Surrogate-model predictions

| Compound | Method | Remark | Work of separation [J/m²] |
|---|---|---|---|
| MgPd(110) with a TaMoN(001) overlayer | estimated r²SCAN+rVV10 | - | 1.94 |
| TiO$_2$(112) [I4$_1$/amd] with a TmAu(100) overlayer | estimated r²SCAN+rVV10 | this method failed a lab check: work of separation | 2.45 |